Machine-learning estimates, not calculations

With ML-predicted HSE06, we obtain for the Sc_Si-K_i complex in 4H-SiC a binding energy for E_F pinned at the valence band's top of 0.49 eV.
Calculations on a nearest-neighbor pair of tin replacing a hafnium atom and an As_O substitution in monoclinic HfO2 (P21/c) with ML-estimated HSE06 yield a binding energy of the pair in charge state +1 of 0.58 eV.
Calculations on an iron interstitial beside aluminum at a zirconium site in baddeleyite (ZrO2) with ML-estimated HSE06 yield a binding energy (positive if they attract) (Al_Zr(0) + Fe_i(+3) → Al_Zr–Fe_i(+3)) of 1.17 eV.
Calculations on migration of interstitial Cu in GaAs (F-43m) (zinc-blende, charge 0) with ML-estimated r2SCAN yield a migration barrier of 0.3 eV.
With ML-HSE06, we obtain for a nearest-neighbor pair of a Cl atom at an interstitial site and a N vacancy in bulk hexagonal BN a binding energy associated with v_N(0) + Cl_i(0) → v_N–Cl_i(0) of 4.3 eV.
With ML-estimated HSE06, we obtain for a vacant In site in the first coordination shell of Ga on the In sublattice in bixbyite In2O3 a binding energy (positive if they attract) (Fermi level at mid-gap) of 0.35 eV.
With ML-estimated r2SCAN, we obtain for the 0 state of mobile interstitial Cd in C (diamond-cubic) a migration barrier of 4.42 eV.
Calculations on Li on the Si sublattice and the Sb-on-Si substitution on neighbouring sites in silicon with ML-estimated HSE06 yield a complex binding energy, Li_Si(-1) + Sb_Si(+1) → Li_Si–Sb_Si(0) of 1.01 eV.
Calculations on substitutional Sr on the Hf sublattice paired with substitutional W on the Zr sublattice in HfZrO4 (Pc) (an ordered alloy) with ML-estimated HSE06 (remark: shallow levels aren't counted) yield a location of ε(0/-1) above the valence band edge of 3.49 eV.
With ML-predicted HSE06, we obtain for a nearest-neighbor pair of Sb on the Si site and Be in place of one Si atom in beta-Si3N4 a binding energy of the pair in charge state -1 of 1.47 eV.
With ML-estimated HSE06, we obtain for a complex of the C_O substitutional defect and a single Al atom replacing Ge at nearest-neighbour separation in rutile GeO2 a pair binding energy (Al_Ge(-1) + C_O(+6) → Al_Ge–C_O(+5)) of 2.82 eV.
With ML-HSE06, we obtain for the nearest-neighbour configuration of Te on the O sublattice and Y substituting for Ti in anatase TiO2 (I41/amd) an energy gain upon Te_O(+4) + Y_Ti(-1) → Te_O–Y_Ti(+3) of 0.64 eV.
With ML-r2SCAN, we obtain for the In interstitial in the +1 charge state in SrTiO3 (tetragonal) a long-range migration barrier of 1.04 eV.
Calculations on vacancy-mediated Li_Si (V_Si partner) in orthorhombic NiSi with estimated r2SCAN yield a rate-limiting migration barrier of 1.56 eV.
With estimated r2SCAN, we obtain for Al-site W with an adjacent Al vacancy in charge state 0 in Al2O3 (corundum) a migration barrier of 2.92 eV.
Calculations on substitutional Ti on the Ga site as a nearest neighbour of O at a site normally held by N in wurtzite GaN with ML-predicted HSE06 yield a binding energy (positive if they attract) (O_N(+1) + Ti_Ga(+1) → O_N–Ti_Ga(+2)) of -0.59 eV.
Calculations on the Cu interstitial directly beside the La-on-Mg substitution in rock-salt MgO with ML-predicted HSE06 yield a binding energy in the neutral charge state of 1.82 eV.
With ML-predicted HSE06, we obtain for a vacant Ga site as a nearest neighbour of one Y atom in place of a host In atom in CuAu-I ordered InGaAs2 (P-4m2) (an ordered alloy) (remark: shallow levels aren't counted) a thermodynamic charge transition level (-1/-2) from the valence band of 0.34 eV.
Calculations on a nearest-neighbor pair of I on the O site and Ag in place of one Si atom in α-quartz SiO2 with estimated HSE06 yield a binding energy (positive if they attract) (Ag_Si(+1) + I_O(+2) → Ag_Si–I_O(+3)) of 4.82 eV.
With ML-predicted HSE06, we obtain for a nearest-neighbor pair of strontium on the lanthanum site and a C_La substitution in hexagonal La2O3 (remark: shallow levels aren't counted) a transition level above valence band (0/-4) of 4.15 eV.
With ML-predicted HSE06, we obtain for Sb replacing a Ge atom beside C at a Ge site in diamond-cubic Ge a binding energy (positive if they attract) (C_Ge(0) + Sb_Ge(+1) + 2 e⁻ → C_Ge–Sb_Ge(-1)) of 0.13 eV.